amorphous Sb34In26Sn26Si14 oxide | ML-r2SCAN+rVV10 (remark: a learned potential made the glass) | density 5.9 g/cm³
melt-quenched amorphous P0.65La0.18Mg0.17O2.06 | ML-r2SCAN+rVV10 (remark: a learned potential made the glass) | density 3.4 g/cm³
melt-quenched amorphous Se0.38Ga0.32Ge0.23As0.07 | ML-r2SCAN+rVV10 (remark: a learned potential made the glass) | density 5.0 g/cm³
melt-quenched amorphous Hf0.73Ta0.21Si0.06O2.1 | ML-r2SCAN+rVV10 (remark: a learned potential made the glass) | density 8.7 g/cm³
melt-quenched amorphous Si0.37In0.33La0.22B0.08O1.69 | ML-r2SCAN+rVV10 (remark: a learned potential made the glass) | density 4.9 g/cm³
melt-quenched amorphous Lu0.93Te0.07Ox | ML-r2SCAN+rVV10 (remark: a learned potential made the glass) | density 9.0 g/cm³
a-Co0.73P0.16Ni0.11 | ML-r²SCAN (remark: a learned potential made the glass) | density 8.3 g/cm³
melt-quenched amorphous In0.53Ge0.36Sn0.11O1.74 | ML-r2SCAN+rVV10 (remark: a learned potential made the glass) | density 6.0 g/cm³
amorphous B61Y23P16 oxide | ML-r2SCAN+rVV10 (remark: a learned potential made the glass) | density 3.0 g/cm³
melt-quenched amorphous silicon tantalum oxynitride (Si0.71Ta0.29O0.921N0.816) | ML-r2SCAN+rVV10 (remark: a learned potential made the glass) | density 4.8 g/cm³
amorphous Hf84Mg8Al8 oxynitride with 5% N | ML-r2SCAN+rVV10 (remark: a learned potential made the glass) | density 8.9 g/cm³
a-Co0.56B0.34W0.1 | ML-r²SCAN (remark: a learned potential made the glass) | density 9.8 g/cm³
amorphous In25As8Sn7Se60 | ML-r2SCAN+rVV10 (remark: a learned potential made the glass) | density 5.3 g/cm³
melt-quenched amorphous Si0.56Zn0.44O1.56 | ML-r2SCAN+rVV10 (remark: a learned potential made the glass) | density 3.4 g/cm³
melt-quenched amorphous In0.38Sn0.22Zn0.22Al0.18O1.5 | ML-r2SCAN+rVV10 (remark: a learned potential made the glass) | density 6.0 g/cm³
amorphous Zr82Cu18 oxide | ML-r2SCAN+rVV10 (remark: a learned potential made the glass) | density 5.6 g/cm³
amorphous Si62Mg30Ir8 oxide | ML-r2SCAN+rVV10 (remark: a learned potential made the glass) | density 3.0 g/cm³
melt-quenched amorphous Hf0.54Zn0.33Si0.13O1.67 | ML-r2SCAN+rVV10 (remark: a learned potential made the glass) | density 7.5 g/cm³
melt-quenched amorphous hafnium aluminum oxynitride (Hf0.63Al0.37O0.833N0.655) | ML-r2SCAN+rVV10 (remark: a learned potential made the glass) | density 8.0 g/cm³
amorphous Si81W19 oxide | ML-r2SCAN+rVV10 (remark: a learned potential made the glass) | density 3.1 g/cm³
melt-quenched amorphous zirconium lanthanum hafnium oxynitride (Zr0.67La0.19Hf0.14O0.229N1.117) | ML-r2SCAN+rVV10 (remark: a learned potential made the glass) | density 6.3 g/cm³
amorphous Ge13As11Se76 | ML-r2SCAN+rVV10 (remark: a learned potential made the glass) | density 4.2 g/cm³
amorphous In17Sn6Te77 | ML-r2SCAN+rVV10 (remark: a learned potential made the glass) | density 5.8 g/cm³
melt-quenched amorphous Ti0.5Ta0.36Ge0.07Si0.07O2.18 | ML-r2SCAN+rVV10 (remark: a learned potential made the glass) | density 5.4 g/cm³